Surrogate-model predictions

ScPt3(100)/cobalt monosilicide (100) stack; ML-predicted r2SCAN+rVV10; work of separation W_sep 3.8 J/m²
SmRh(111)/zinc metatitanate (0001) stack; ML-predicted r2SCAN+rVV10 (remark: this method failed a lab check: work of separation); work of separation W_sep 2.8 J/m²
orthorhombic barium titanate (010)/CaCd2As2(0001) stack; ML-predicted r2SCAN+rVV10; work of separation W_sep 0.6 J/m²
Ca3BiN(110)/AlGaAs2(112) [zincblende (110)] stack; ML-predicted r2SCAN+rVV10; work of separation W_sep 0.8 J/m²